According to ML-DFT-HSE06, amorphous Y45Si34Sc21 oxide (remark: a learned potential made the glass) has an estimated gap with tail states of 5.54 eV.
At the ML-DFT-r2SCAN level, TaCo2Ga/SiGe (001) shows an interface energy of 1.47 J/m².
At the ML-DFT-r2SCAN level, the (01-12) surface of BaRh12B6 (space group R-3m) shows a surface energy of 1.97 J/m2.
At the ML-r2SCAN+rVV10 level, the (20-1) aluminum monosulfide surface (space group C2/m) shows a surface energy of 0.15 J/m2.
According to ML-r2SCAN with HSE06 band edges, CaAg/ZnS (001) (remark: this method failed a lab check) has an electron barrier of 0.63 eV.
At the ML-r2SCAN+U+rVV10 level, LiMnBr4 (space group P-1) shows a mean electron mass of 1.95 m_e.
At the ML-r2SCAN+rVV10 level, Rb2Ge2S5 (space group C2/c) (at 300 K) shows an isotopically pure lattice thermal conductivity of 0.45 W/(m K).
At the ML-r2SCAN with HSE06 band edges level, substitutional W on the Li site in LiTa3O8 (space group C2/c) (at the defect's most favorable μ limit) (remark: further charges may be stable) shows a formation energy with Fermi level in mid gap of -2.12 eV.